Formula; Symmetry; System; Theory; Remark; Result
melt-quenched amorphous tantalum aluminum oxide (Ta₀.₆₇Al₀.₃₃O₂.₁₇); -; -; ML-r2SCAN; a learned potential made the glass; formation energy -2.97 eV/atom
C₁₂H₁₇BO₄S; P-1; -; ML-r²SCAN+U; without LO-TO splitting; top optical phonon 3219 cm-1
K₄HF₃; Cm; -; ML-r2SCAN; -; bulk modulus 25.9 GPa
sodium copper sulfide Na₂Cu₄S₃; C2/m; one sodium and one copper atom with their lattice sites swapped, charge: 0; ML-r2SCAN; -; energy to exchange two nearby atoms 1.30 eV
crystalline Cr₃NbC₄ on top of HfO₂, interfacial oxygen 4.5 nm⁻²; -; -; ML-r2SCAN; a learned potential made the glass; unrelaxed work of separation 2.93 J/m²
Al₄SiC₄; P6₃mc; P dopant on a C site, at the allowed chemical potentials that minimize its formation energy; ML-r²SCAN with HSE06 band edges; further charges may be stable; formation energy with Fermi level in mid gap 1.21 eV
iron cobalt indium carbide FeCo₂InC; P4/mmm; -; ML-r2SCAN; -; plasma frequency 2.46 eV
bismuth selenide Bi₃Se; P4₂/nbc; one selenium and one bismuth atom with their lattice sites swapped, charge: 0; ML-r2SCAN; -; energy to exchange two nearby atoms 0.73 eV
bismuth oxyselenide (Bi₂O₂Se); C2/c; N dopant on an O site, at the allowed chemical potentials that minimize its formation energy; ML-r²SCAN+rVV10 with HSE06 band edges; further charges may be stable; formation energy with Fermi level in mid gap 2.71 eV
amorphous Si44B41P15 oxide; -; -; ML-r²SCAN+rVV10; a learned potential made the glass; density 2.13 g/cm³
mercury magnesium oxide HgMg₂₆O₂₇; F-43m; (110) surface plane; ML-r2SCAN; -; ionization energy 5.09 eV
Cr5B; Pmmn; neutral B vacancy, B-rich; ML-r2SCAN; -; defect formation energy 2.45 eV